Surrogate-model predictions

TiGe2(111) deposited on AgInSe2(101) by estimated r²SCAN+rVV10 (remark: this method failed a lab check: work of separation) -> work of separation 0.73 J/m²
P63/mmc Nb2AlC(10-10) on P-6m2 LiPd(10-10) by estimated r²SCAN+rVV10 -> work of separation 2.56 J/m²
CrB(021) deposited on Be(10-11) by estimated r²SCAN+rVV10 -> work of separation 5.28 J/m²
Ni3Sn4(001) deposited on KPrO2(0001) by estimated r²SCAN+rVV10 (remark: this method failed a lab check: work of separation) -> work of separation 0.45 J/m²
SmRh(100) deposited on Nb5N6(10-10) by estimated r²SCAN+rVV10 -> work of separation 3.96 J/m²
P4/nmm SnO(001) on I4/mmm Sr3Ti2O7(001) by estimated r²SCAN+rVV10 -> work of separation 0.39 J/m²
SmRh(110) deposited on Sr2GeSe4(100) by estimated r²SCAN+rVV10 (remark: this method failed a lab check: work of separation) -> work of separation 1.33 J/m²
Fd-3m ZrW2(100) on Fm-3m Rb2S(110) by estimated r²SCAN+rVV10 (remark: this method failed a lab check: work of separation) -> work of separation 1.5 J/m²
Fm-3m YP(100) on I4/mcm Ta2Si(101) by estimated r²SCAN+rVV10 -> work of separation 2.31 J/m²
IrO2(101) deposited on MgB2(10-11) by estimated r²SCAN+rVV10 -> work of separation 3.66 J/m²
YGe(001) deposited on TaRu(110) by estimated r²SCAN+rVV10 -> work of separation 2.86 J/m²
NiSi2(111) deposited on Pt3Ge2(100) by estimated r²SCAN+rVV10 -> work of separation 3.17 J/m²
CoSi2(110) deposited on LiZn(110) by estimated r²SCAN+rVV10 -> work of separation 2.61 J/m²
Pd4S(100) deposited on Fe4N(100) by estimated r²SCAN+rVV10 -> work of separation 4.41 J/m²
Nd(0001) deposited on Ca2PI(0001) by estimated r²SCAN+rVV10 (remark: this method failed a lab check: work of separation) -> work of separation 0.48 J/m²
NdMg2(110) deposited on Au(100) by estimated r²SCAN+rVV10 -> work of separation 2.96 J/m²
Mo(110) deposited on PdS(110) by estimated r²SCAN+rVV10 (remark: this method failed a lab check: work of separation) -> work of separation 2.74 J/m²
Pm-3m TiTc(100) on Pm-3m YMg(100) by estimated r²SCAN+rVV10 -> work of separation 3.52 J/m²
P-6m2 MoC(10-10) on Fm-3m Ag(100) by estimated r²SCAN+rVV10 -> work of separation 2.67 J/m²
SrTl(110) deposited on SrF2(111) by estimated r²SCAN+rVV10 (remark: this method failed a lab check: work of separation) -> work of separation 0.51 J/m²
TiAl3(001) deposited on Zr3O(10-11) by estimated r²SCAN+rVV10 -> work of separation 3.28 J/m²
C2/m Nb2Se(100) on F-43m GaAs(110) by estimated r²SCAN+rVV10 (remark: this method failed a lab check: work of separation) -> work of separation 1.12 J/m²
Fd-3m YNi2(110) on F-43m NiMnSb(111) by estimated r²SCAN+rVV10 -> work of separation 3.55 J/m²
SrNb4O6(001) deposited on ZnSiAs2(101) by estimated r²SCAN+rVV10 (remark: this method failed a lab check: work of separation) -> work of separation 0.92 J/m²